Machine-learning estimates, not calculations

compound & functional & remark & work of separation [J/m²] \\
\hline
P63/mmc Zn(0001) on Pmmn Cu3Ge(100) & ML-estimated r²SCAN+rVV10 & - & 1.9 \\
fcc Ag(111) on a cubic K$_2$PdCl$_6$(111) substrate & ML-estimated r²SCAN+rVV10 & this method failed a lab check: work of separation & 1 \\
hexagonal VP(10$\bar{1}$0) on a hexagonal Ru(10$\bar{1}$0) substrate & ML-estimated r²SCAN+rVV10 & - & 4.2 \\
trigonal La$_2$O$_2$S(01$\bar{1}$1) on a rhombohedral NaYS$_2$(10$\bar{1}$4) substrate & ML-estimated r²SCAN+rVV10 & - & 1.2 \\
zircon-type ZrSiO$_4$(100) on an antifluorite Na$_2$O(111) substrate & ML-estimated r²SCAN+rVV10 & - & 0.5 \\
I4/m Zr5Te4(110) on Cmmm BiTi8O7(010) & ML-estimated r²SCAN+rVV10 & - & 1.1 \\
tetragonal TiAlN$_2$(001) [rock salt (100)] on an orthorhombic CaH$_2$(001) substrate & ML-estimated r²SCAN+rVV10 & this method failed a lab check: work of separation & 1.3 \\
tetragonal HfSiS(001) on a cubic ZrIr$_3$(110) substrate & ML-estimated r²SCAN+rVV10 & - & 2.1 \\
bcc Ta(100) on a cubic ScN(100) substrate & ML-estimated r²SCAN+rVV10 & this method failed a lab check: work of separation & 4.1 \\
orthorhombic Cr$_3$C$_2$(001) on a hexagonal Hf(10$\bar{1}$0) substrate & ML-estimated r²SCAN+rVV10 & - & 4.4 \\
hexagonal ScB$_2$(11$\bar{2}$0) on a hexagonal GaN(11$\bar{2}$0) substrate & ML-estimated r²SCAN+rVV10 & this method failed a lab check: work of separation & 3 \\
B2 ErMg(110) on an orthorhombic LaGaO$_3$(001) substrate & ML-estimated r²SCAN+rVV10 & this method failed a lab check: work of separation & 2.7 \\